Estimates, from a fitted model

For each compound: ML-estimated fundamental gap [eV]; ML-estimated Debye characteristic temperature [K]; ML-estimated bulk modulus K [gigapascals]; ML-estimated enthalpy of formation ΔH_f [eV/atom]; ML-estimated thermal conductivity [W/(m K)]
BiFe2SmO6: 1.8, 396, 150, -2.2, 2.65
KGaSe$_{3}$: 2.1, 175, 20, -0.9, 0.89
ZnP$_{4}$: 1.1, 400, 71, -0.23, 4.83
KSiAsS$_{5}$: 2.6, 231, 18, -0.74, 1.25
orthorhombic Rb$_{2}$AgP (C222$_{1}$, orthorhombic): 1.4, 155, 20, -0.37, 0.93
Na$_{2}$Hg$_{3}$(GeO$_{4}$)$_{2}$: 3.0, 235, 66, -1.4, 1.77
Y$_{0.08}$Yb$_{1.92}$O$_{3}$: 5.0, 390, 150, -3.8, 4.69
Ba3Tm2Cd6P8: 1.1, 267, 53, -0.9, 1.59
NaCr$_{0.08}$Ga$_{0.92}$Te$_{2}$: 1.3, 159, 23, -0.70, 0.89
RbHoSiTe4: 1.5, 143, 19, -1.0, 0.70
hexagonal CsGeAs (P6$_{3}$mc, hexagonal): 0.8, 189, 29, -0.41, 1.23
Rb$_{2}$Cr$_{3}$Se$_{3}$O$_{16}$: 1.9, 306, 36, -1.5, 2.24
NaAg2SbS3 (P-1): 2.0, 168, 27, -0.46, 0.379
tetragonal Si$_{0.95}$Cu$_{0.05}$O$_{2}$ (P4$_{2}$/mnm, tetragonal): 5.7, 1111, 280, -3.0, 39.4
Rb2Mo3S3O16: 3.0, 271, 26, -1.8, 1.76
TeN$_{2}$O$_{8}$: 3.9, 250, 17, -0.42, 2.36